sodium tantalum sulfide NaTaS$_2$ (P-6m2), (0001) surface, from the bulk band edges
functional: ML-HSE06
ionization potential: 2.0 eV

AgCdYS3 (Cm), (010) surface, from the bulk band edges
functional: ML-HSE06
ionization potential: 5.9 eV

Cu$_9$O$_2$(PO$_4$)$_4$(OAg)$_2$(010) surface (P-1), from the bulk band edges
functional: ML-HSE06
ionization potential: 7.2 eV

LaMg$_2$PN$_4$(103) surface (I-42m), from the bulk band edges
functional: ML-r2SCAN
ionization potential: 4.2 eV